Approximate values from a learned model for known or invented materials:

compound & symmetry & method & rms Fermi velocity [×10⁵ m/s] \\
\hline
Nd2MnGa6 & Fm-3m & ML-r2SCAN & 7.1 \\
Al2SiTc6Ni2Ir3Pt & P4/nmm & ML-r2SCAN & 3.7 \\
Cu-Rh-Au compound Cu2Rh3Au2 & Cmmm, #65 & ML-r2SCAN & 4.4 \\
hafnium tantalum niobium iodide (Hf9Ta4Nb3I32) & P4mm, #99 & ML-r2SCAN+rVV10 & 1.9 \\
Pt8VSc9Mg4Hf2 & P3m1, #156 & ML-r2SCAN & 2.3 \\
Th-Zr-Fe compound ThZr2Fe9 & R-3m, #166 & ML-r2SCAN & 3.0 \\
NiCo4YS2O8 & F-43m, #216 & ML-r2SCAN & 1.5 \\
Ag-Au-Zn compound Ag5Au2Zn & Pbam, #55 & ML-r2SCAN & 12 \\
calcium iridium silver carbide (Ca2IrAgC) & P4/mmm, #123 & ML-r2SCAN & 7.2 \\
Ac8SiSb3Te4 & R-3m, #166 & ML-r2SCAN+rVV10 & 6.4 \\
Ti-Ni-Ag compound TiNi4Ag & F-43m, #216 & ML-r2SCAN & 3.1 \\
Ni-Mn compound Ni3Mn4 & P63/m, #176 & ML-r2SCAN & 2.9 \\
Ca7Pt3 & Pnma & ML-r2SCAN & 3.2 \\
Hf2SiS2 & R-3m, #166 & ML-r2SCAN+rVV10 & 5.3 \\
iron gallium selenide (Fe2Ga2Se5) & P-3m1, #164 & ML-r2SCAN & 2.1 \\
Zr-Rh-Ag compound Zr4RhAg & P4/mmm, #123 & ML-r2SCAN & 4.2 \\
silver hafnium phosphide (AgHfP) & Pnma, #62 & ML-r2SCAN & 4.5 \\
Zr4Co2Ag3Ga2 & P2/m & ML-r2SCAN & 3.1 \\
Sc2La6Po4GeAs3 & Fdd2, #43 & ML-r2SCAN & 2.9 \\
strontium indium germanide (Sr4In5Ge2) & P2/m, #10 & ML-r2SCAN & 5.6 \\
platinum zinc boride (Pt3ZnB) & Imm2, #44 & ML-r2SCAN & 7.4 \\
magnesium cobalt phosphide (MgCo4P2) & P42/mnm, #136 & ML-r2SCAN & 2.4 \\
La-Pt-Sn compound La3PtSn3 & Pmmn, #59 & ML-r2SCAN & 2.8 \\
gold tin telluride (Au5Sn4Te) & R-3m, #166 & ML-r2SCAN & 10 \\